However they are worded, all statements below give machine-learned estimates of the named method's results, not calculations or measurements. Some random noise has been added.

If you need the relaxed adhesion energy (work per area to split the interface, minimized over which surface keeps the impurity) for TiN (001) in contact with Al-terminated V$_2$AlC (0001) across an interface containing an amount of B equivalent to 0.45 ML (remark: not checked against measurements), ML-DFT-r2SCAN gives 1.3 J/m2.
The short answer is that the ML-DFT-r2SCAN relaxed film-substrate work of separation for the interface between Pd (111) and Si$_2$N$_2$O (110) containing 9.9 O atoms per square nanometre (remark: not checked against measurements) is 1.51 J/m2.
This section concerns Cr (110)/NiGe (210) with Ti at 0.44 monolayer coverage between film and substrate (remark: this method has passed no lab check, and failed one on pairs that react), whose relaxed work of separation in ML-r²SCAN+rVV10 is about 3.9 J/m2.
The ML-DFT-r2SCAN interfacial work of separation for Cu (111)/Pd$_2$Si (0001) with Ti impurities at 1.4e15 cm⁻² between film and substrate (remark: not checked against measurements) is 3.6 J/m2.
The ML-DFT-r2SCAN result for the work of separation (relaxed, with the impurity staying on whichever surface gives the lower energy) of Fe (110) on Sn-terminated Zr$_2$SnC (0001) with O at 1/2 monolayer coverage between them (remark: not checked against measurements) is 0.50 J/m2.
In ML-r²SCAN+rVV10, the relaxed separation work associated with the Ag (001)/Ta-terminated ε-TaN-structured TaN (0001) stack with 1.1e15 H atoms per square centimetre between the layers (remark: this method has passed no lab check, and failed one on pairs that react) is about 1.8 J/m2.
For a system consisting of the Co (0001)/quartz-structured SiO$_2$ (0001) interface with 13.0 atoms of H per square nanometre (remark: this method failed a lab check: a work of adhesion's change between two substrates), the ML-r²SCAN+rVV10 relaxed work of separation (impurity left on the energetically preferred surface) is 0.2 J/m2.
The ML-r²SCAN+rVV10 functional places the film-substrate work of separation (including relaxation, with the impurity remaining on the surface where it is more stable) for CuPd (110) on PtCoO$_2$ (01$\bar{1}$2) with 7.7e14 S atoms per square centimetre between them (remark: this method has passed no lab check, and failed one on pairs that react) at about 1.3 J/m2.
The entry for a film of Rh (001) on SnO$_2$ (110) with H impurities at 7.0e14 cm⁻² at the interface (remark: not checked against measurements) records the ML-DFT-r2SCAN relaxed adhesion energy (work per area to split the interface, minimized over which surface keeps the impurity) as about 0.7 J/m2.
Density functional theory with ML-DFT-r2SCAN puts the interfacial work of separation (both surfaces relaxed, impurity retained by the one that binds it more strongly) for a layer of Re (0001) on a substrate of Ta-terminated Ta$_2$B (001) with C at 1/2 monolayer coverage sandwiched between them (remark: not checked against measurements) at 5.0 J/m2.
